Estimates, from a fitted model

For each compound: ML-estimated lattice thermal conductivity [W/m·K]; ML-estimated bulk modulus [GPa]; ML-estimated volume per atom [Å^3]; ML-estimated heat of formation [eV/atom]; ML-estimated melting point [K]
Ge3Ru is 3.24 130 16.5 -0.20 1297
rhombohedral SnB2S4 (R-3m) is 2.40 33 18.5 -0.50 996
Ir5Al2Sn6 is 3.27 150 18.7 -0.46 1559
Ca0.376Gd0.564Zr12.08Fe4 is 3.23 90 21 -0.15 1385
Co2AsTe (P63/mmc) is 4.77 100 15.8 -0.24 1268
RuGe2Te is 3.65 100 19.8 -0.30 1216
tetragonal NaCdP (P4/nmm) is 1.72 45 22 -0.45 1139
Sr5Ga2Sb6 is 0.96 40 32 -0.90 1308